Output of a DFT surrogate for known or invented materials (not simulated directly):

With ML-r2SCAN + spin-orbit coupling, we obtain for monoclinic Rb$_2$Cd$_3$Cl$_8$ (C2/m) a r2SCAN gap with the coupling of 4.32 eV.
Calculations on triclinic Ge$_7$H$_9$ClP$_4$O$_2$ (P$\bar{1}$) with ML-r2SCAN + spin-orbit coupling yield a r2SCAN gap with the coupling of 2.44 eV.
Calculations on tetragonal SbH$_5$ (I4/m) with ML-r2SCAN + spin-orbit coupling yield a r2SCAN gap with the coupling of 3.34 eV.
With ML-r2SCAN + spin-orbit coupling, we obtain for Sb3O4Cl (P2/c) a r2SCAN gap with the coupling of 3.18 eV.
Calculations on rhombohedral Cs$_2$TiMo$_3$O$_{12}$ (R$\bar{3}$m) with ML-r2SCAN + spin-orbit coupling yield a r2SCAN gap with the coupling of 2.66 eV.
With ML-r2SCAN + spin-orbit coupling, we obtain for triclinic KEuSnAuF$_{11}$ (P$\bar{1}$) a r2SCAN gap with the coupling of 1.08 eV.
Calculations on FeAs2 (Pnnm) with ML-r2SCAN + spin-orbit coupling yield a r2SCAN gap with the coupling of 0.54 eV.
Calculations on C6H24I2N4Se2 (P21/c) with ML-r2SCAN + spin-orbit coupling yield a r2SCAN gap with the coupling of 3.28 eV.
Calculations on C12H26Re2N2O4Pd (P-1) with ML-r2SCAN + spin-orbit coupling yield a r2SCAN gap with the coupling of 2.99 eV.
Calculations on orthorhombic Ca$_2$ZnHfO$_5$ (Cmc2$_1$) with ML-r2SCAN + spin-orbit coupling yield a r2SCAN gap with the coupling of 3.57 eV.
With ML-r2SCAN + spin-orbit coupling, we obtain for tetragonal Hf$_9$ZrBi$_6$Sb$_7$Pt$_{12}$Rh (I$\bar{4}$2m) a r2SCAN gap with the coupling of 0.57 eV.
With ML-r2SCAN + spin-orbit coupling, we obtain for trigonal RbAgSnBr$_6$ (P312) a r2SCAN gap with the coupling of 1.42 eV.
With ML-r2SCAN + spin-orbit coupling, we obtain for monoclinic Li$_3$MoN$_3$ (Cc) a r2SCAN gap with the coupling of 2.30 eV.
Calculations on HgCa2H6 (C2/m) with ML-r2SCAN + spin-orbit coupling yield a r2SCAN gap with the coupling of 1.54 eV.
Calculations on trigonal RbSr$_8$Ge$_2$P$_{13}$ (P3$_2$21) with ML-r2SCAN + spin-orbit coupling yield a r2SCAN gap with the coupling of 1.39 eV.
With ML-r2SCAN + spin-orbit coupling, we obtain for KCdSb (P4/nmm) a r2SCAN gap with the coupling of 0.06 eV.
Calculations on UZn4TeO10 (P63mc, No. 186) with ML-r2SCAN + spin-orbit coupling yield a r2SCAN gap with the coupling of 1.77 eV.
Calculations on monoclinic ZrBS$_3$ (P2$_1$/c) with ML-r2SCAN + spin-orbit coupling yield a r2SCAN gap with the coupling of 0.94 eV.
With ML-r2SCAN + spin-orbit coupling, we obtain for Y7Mg2Ag3Te11O3 (P-1) a r2SCAN gap with the coupling of 1.01 eV.
With ML-r2SCAN + spin-orbit coupling, we obtain for CrSiTe3 (P-31m) a r2SCAN gap with the coupling of 0.40 eV.
With ML-r2SCAN + spin-orbit coupling, we obtain for monoclinic RbReOCl$_6$ (P2$_1$/c) a r2SCAN gap with the coupling of 1.07 eV.
Calculations on K5LiSb2 (P63/mmc) with ML-r2SCAN + spin-orbit coupling yield a r2SCAN gap with the coupling of 0.80 eV.
With ML-r2SCAN + spin-orbit coupling, we obtain for C20H19NO4Tc (P1) a r2SCAN gap with the coupling of 2.29 eV.
With ML-r2SCAN + spin-orbit coupling, we obtain for orthorhombic ZnTlBiF$_6$ (Imma) a r2SCAN gap with the coupling of 3.61 eV.
Calculations on monoclinic ZnInBrCl$_2$ (P2$_1$/m) with ML-r2SCAN + spin-orbit coupling yield a r2SCAN gap with the coupling of 3.32 eV.
With ML-r2SCAN + spin-orbit coupling, we obtain for Rb2K4Mg2O5 (C2/m) a r2SCAN gap with the coupling of 2.50 eV.
Calculations on monoclinic SnO(SeO$_4$) (C2/c) with ML-r2SCAN + spin-orbit coupling yield a r2SCAN gap with the coupling of 2.62 eV.
Calculations on K3SrB5O10 (P-1) with ML-r2SCAN + spin-orbit coupling yield a r2SCAN gap with the coupling of 5.03 eV.
With ML-r2SCAN + spin-orbit coupling, we obtain for orthorhombic Sc$_4$N$_2$S$_3$ (Pnnm) a r2SCAN gap with the coupling of 1.63 eV.
Calculations on triclinic SbSe$_3$O$_4$F$_7$ (P$\bar{1}$) with ML-r2SCAN + spin-orbit coupling yield a r2SCAN gap with the coupling of 3.40 eV.
With ML-r2SCAN + spin-orbit coupling, we obtain for Ca4Sn6Bi10S25 (R3) a r2SCAN gap with the coupling of 0.75 eV.
Calculations on monoclinic Ba$_3$Sc$_{10}$GeO$_{20}$ (C2/m) with ML-r2SCAN + spin-orbit coupling yield a r2SCAN gap with the coupling of 4.10 eV.